At the ML-r2SCAN+U level, Pr3Mn2Sb3O14 (space group R-3m, no. 166) shows an average sound velocity of 4.12 km s⁻¹. According to ML-r2SCAN+rVV10, ZnS(110) [F-43m] on AgCl(110) [Fm-3m] has a potential step due to the interface dipole of 0.14 eV. At the ML-DFT-r2SCAN level, Ge11H14F2O2 (space group C2/c, no. 15) shows a non-SOC r2SCAN band gap of 2.55 eV. According to ML-DFT-r2SCAN, Lu3Ga5O12 garnet has a binding energy of the hole polaron of 383 meV.